Neural-network predictions for possibly hypothetical materials (not calculations)

Calculations on Sc4Se3S3 in C2/m, No. 12 with ML-DFT-r2SCAN yield an electronic contribution to the dielectric constant from r2SCAN of 7.71.
Calculations on Sn2GeF6 in P-1, No. 2 with ML-DFT-HSE06 yield a high-frequency dielectric constant ε_∞ of 3.10.
Calculations on strontium magnesium sulfide (SrMg2S3) in P-3m1, No. 164 with ML-DFT-r2SCAN yield an electronic contribution to the dielectric constant from r2SCAN of 4.85.
With ML-DFT-r2SCAN, we obtain for Ta2O5 (tantalum pentoxide) in C2/c, No. 15 an electronic contribution to the dielectric constant from r2SCAN of 5.06.